Estimates from a network trained on simulations for real and hypothetical materials (not simulated directly)

According to ML-r2SCAN+rVV10, La<sub>2</sub>PdSb<sub>2</sub> in P6<sub>3</sub>mc, no. 186 has an intensity reflection coefficient at 650 nm of 46.8 %.
At the ML-r²SCAN level, Y<sub>4</sub>Pt<sub>2</sub>GeAs in Pm, no. 6 shows an intensity reflection coefficient at 650 nm of 44.3 %.
According to ML-r²SCAN, NbIr<sub>4</sub>In in F-43m, no. 216 has an intensity reflection coefficient at 650 nm of 62.3 %.
At the ML-r2SCAN+rVV10 level, Ba<sub>3</sub>LaTe<sub>4</sub> in Cmmm, no. 65 shows an intensity reflection coefficient at 650 nm of 12.1 %.
According to ML-r²SCAN, PtNi<sub>3</sub>Cd<sub>4</sub> in Immm, no. 71 has an intensity reflection coefficient at 650 nm of 59.1 %.
At the ML-r²SCAN level, HfY<sub>2</sub>Ni<sub>4</sub>Ga<sub>2</sub> in C2/m, no. 12 shows an intensity reflection coefficient at 650 nm of 55.7 %.
According to ML-r²SCAN, BaPd<sub>2</sub>Ni<sub>5</sub> in Immm, no. 71 has an intensity reflection coefficient at 650 nm of 61.5 %.
According to ML-r²SCAN, Y9Co6GeAu2 in C2/m has an intensity reflection coefficient at 650 nm of 52.5 %.